Throughout this document, values are a machine-learned model's estimates of what the named functional would produce, not calculations or measurements. Some random noise has been added.

Density functional theory with surrogate HSE06 puts the pair stabilization energy (energy saved by combining two neutral defects into a neutral complex) for interstitial Cu and In on the Al sublattice side by side in AlAs (F-43m) at 0.2 eV.
The surrogate HSE06 data give the total cluster binding energy for the dopant-decorated vacancy Ge2Sb2V in Si (Fd-3m) (remark: all defects neutral) as 4.2 eV.
Next is one P atom in place of a host Si atom at the plane of contact between Lu and Si(110) (remark: an idealized interface), where surrogate r2SCAN puts the dopant segregation energy (positive if the dopant prefers the semiconductor interior to every interface site) at about -1.4 eV.
Based on surrogate r2SCAN, the segregation energy for the Ga_Si substitutional defect at the plane of contact between Be and Si(110) (remark: an idealized interface) is estimated at -1.0 eV.
In the surrogate HSE06 description of the vacancy-centred In2Ga2V cluster in silicon, the total binding energy (energy released on assembling the neutral cluster from isolated neutral defects) is 6.35 eV.
The surrogate HSE06 data give the binding energy (energy released when two neutral defects form a neutral pair) for the first-neighbour pair formed by substitutional Ba on the Hf site and one Ti atom in an interstitial position in hafnon, HfSiO4 as 7.7 eV.
System: one vanadium atom in an interstitial position at an interface site in the ZrSi2 (C49)/SiGe(110) stack (remark: an idealized interface); functional: surrogate r2SCAN; dopant segregation energy (best interface site relative to the semiconductor interior, negative if the interface is preferred): -2.48 eV.
According to surrogate HSE06, the neutral-pair binding energy (positive when the pair is more stable than its separate neutral parts) for a pair of adjacent defects in monolayer MoSe2 comprising substitutional Mg on the Mo site and an adsorbed Ni atom equals about 2.1 eV.
The defect-pair binding energy that surrogate HSE06 assigns to a defect pair in β-Ga2O3 with the Al_i defect next to substitutional Ni on the Ga site (remark: all defects neutral) is 2.1 eV.
Question: For TiSi-ended Mn5Si3-type Ti5Si3(10-11) coated with In(101), with an amount of O equivalent to 1.17 ML at the boundary (remark: this method has passed no lab check, and failed one on pairs that react), what is the interfacial work of separation (both surfaces relaxed, impurity retained by the one that binds it more strongly) in surrogate r2SCAN+rVV10? Answer: 0.61 J/m2.
For substitutional C on the Ge site at the boundary between Ge(001) and a film of Ir2Si (Co2Si type) (remark: an idealized interface), surrogate r2SCAN gives the segregation energy (energy change on moving the dopant from inside the semiconductor to its most stable interface site) as about -0.46 eV.
The short answer is that the surrogate r2SCAN+rVV10 relaxed interfacial work of separation for Al-ended 312 MAX-type Ti3AlC2(0001) covered first with H at 10.5 atoms per nm² and then with Ir(111) (remark: this method has passed no lab check, and failed one on pairs that react) is 3.1 J/m².
In surrogate r2SCAN, the best-site segregation energy (interface minus semiconductor interior) associated with the C interstitial at an interface site in the VCoSi/Si(111) stack (remark: an idealized interface) is about -2.0 eV.
Result for Ge with a single Ni interstitial sitting right next to Ti at an interstitial site, surrogate HSE06 level, complex binding energy (sum of the two neutral formation energies minus that of the neutral pair): 1.0 eV.
Surrogate HSE06 predicts the pairwise binding energy for an interstitial B atom and a single Pd atom replacing Ge side by side in SiGe, ordered as zinc blende (the real alloy is random) (remark: all defects neutral) to be 3.2 eV.
